All values below are estimates from a machine-learned model of what the named method would give, not calculations or measurements. Some random noise has been added.

In the case of substitutional Te at the junction of Zr5Si3 (Mn5Si3 type) and Si(111) (remark: an idealized interface), the segregation energy (negative when the best interface site is more stable than a site inside the semiconductor) from estimated r2SCAN is -1.5 eV.
With exchange and correlation described by estimated r2SCAN, the segregation energy (dopant energy at the best interface site minus that inside the semiconductor) for an interface between Y2Au and Si(001) containing one Pt atom in an interstitial position (remark: an idealized interface) is -3.5 eV.
With the estimated r2SCAN functional, the bulk-to-interface transfer energy (dopant energy at the best interface site minus that in the semiconductor) for As on the Si sublattice at the buried interface of BaGe-covered Si(111) (remark: an idealized interface) works out to -1.88 eV.
The estimated r2SCAN solute segregation energy (energy with the dopant at its preferred interface site less that with it in the semiconductor) for substitutional Mg on the Si site in the interfacial region of BaSi6/Si(001) (remark: an idealized interface) is about -3.1 eV.
Based on estimated r2SCAN, the minimum segregation energy (interface minus semiconductor interior, at the most favourable site) for one N atom in an interstitial position in the interfacial region of IrGa (relaxed from COD 1523837)/Si(110) (remark: an idealized interface) is estimated at about -1.9 eV.
For a system consisting of a single Sb atom replacing Si at the YIn3/Si(001) interface (remark: an idealized interface), the estimated r2SCAN segregation energy per dopant atom is -1.8 eV.
Applied to Zn at an interstitial site at the buried interface of ZrCr2-covered Si(001) (remark: an idealized interface), estimated r2SCAN gives the best-site segregation energy as -2.3 eV.
The interfacial segregation energy that estimated r2SCAN assigns to the Ta5Si3/Si(111) interface with the vanadium interstitial (remark: an idealized interface) is -2.37 eV.
In the estimated r2SCAN description of a substitutional Be atom at the interface of amorphous TaYO4 on Si(001) (remark: an idealized interface; a learned potential made the glass), the interfacial segregation energy is -1.63 eV.
Checked the estimated r2SCAN solute segregation energy (energy with the dopant at its preferred interface site less that with it in the semiconductor) for the C_Si substitutional defect at the boundary between Si(111) and a film of Hf5Si3 (remark: an idealized interface) and got about -1.7 eV.
For the bulk-to-interface transfer energy (dopant energy at the best interface site minus that in the semiconductor) of the Al_Ge substitutional defect at the Ge(110) face beneath a layer of Ca2In (remark: an idealized interface), estimated r2SCAN yields -0.5 eV.
Going by estimated r2SCAN, the segregation energy per atom (most stable interface position minus a position inside the semiconductor) for the Pt (fcc)/Ge(001) heterointerface hosting interstitial O (remark: an idealized interface) should be -0.2 eV.
In the estimated r2SCAN description of Sn at a site normally held by Si located at the Si(110)/Sc3RuC4 (relaxed from COD 4302610) boundary (remark: an idealized interface), the interface segregation energy (referenced to the dopant inside the semiconductor, negative if the best interface site attracts it) is -0.7 eV.
The estimated r2SCAN number for the bulk-to-interface segregation energy of the S-on-Si substitution at the interface of Si(111) with an overlayer of ScPd3 (remark: an idealized interface) is -2.3 eV.
The estimated r2SCAN data give the best-site segregation energy for the Cr3Si/Si(110) heterointerface hosting a substitutional In atom (remark: an idealized interface) as -1.44 eV.
Method: estimated r2SCAN; property: bulk-to-interface transfer energy (dopant energy at the best interface site minus that in the semiconductor); structure: an extra Cl atom between lattice sites at the interface that Si(001) forms with amorphous Sn0.6Zn0.4O1.6 (remark: an idealized interface; a learned potential made the glass); value: -1.51 eV.
Turning to Pt7Cu on Si(110) with As occupying one Si site at the interface (remark: an idealized interface), the estimated r2SCAN interfacial dopant segregation energy amounts to about -0.9 eV.
